Estimates, from a fitted model

# ML-estimated fundamental band gap [eV]; ML-estimated volume per atom [Å³]; ML-estimated compression modulus [gigapascals]
Cs4SnSe4 is 2.45 41.3 14.0
KBiS3I2 is 1.62 32.6 15.4
As0.6Sb0.4O2 is 4.13 14.53 32.7
Cd2FeOsO6 is 0.96 11.57 180
EuZn1.95Hg0.05Sb2 is 0.45 26.6 44.5
Na0.16Rb0.84Ag2PS4 is 2.93 23.2 41.0
LaBi0.8Sr0.2Fe2O6 is 2.08 12.26 149
Pr5As2O10Br is 3.56 16.42 90
Cs2Zn2S3 is 3.96 28.3 28.2
Ba4Yb9Y3As2S19 is 1.67 24.2 64
Lu2NiMn0.97Re0.03O6 is 1.56 10.66 196
AgGaS1.9Te0.1 is 2.56 21.7 63
Cd0.3Zn3.7Sb3 is 0.60 24.5 51
Er0.4Ho0.6TlS2 is 1.99 25.5 49.5
LiNbNiO4 is 3.01 10.56 128
Ga2Si0.8Ge0.2PbSe6 is 2.12 25.7 35.0
Mg2Si0.5Ge0.5 is 0.75 21.5 54
Ga0.06Te0.1Zn0.94Se0.9 is 2.33 23.3 63
B0.85C0.15 is 1.42 7.68 231
Nb3CrO9 is 2.22 11.57 152
RbGa(CuS2)2 is 2.02 21.8 49.6
Li2.85Ag0.15Bi is 0.74 19.69 29.1
AgNaTe is 1.21 25.6 32.5
K2PdI4 (space group P4/mmm) is 1.30 41.9 10.8
Ca0.82Sr0.18O is 6.32 14.43 109
AlCr(TiO4)2 is 2.32 11.48 151
PClF10 is 5.79 14.00 9.9
Fe4SiC4 is 0.74 9.33 205
Gd2MnCN4 is 2.35 13.63 119
CoBi2Se4 is 0.36 25.1 36.5
Ag0.675Ga0.31La0.31Se0.365S2 is 2.04 22.9 43.4
Y2Os5SnO15 is 0.23 11.68 200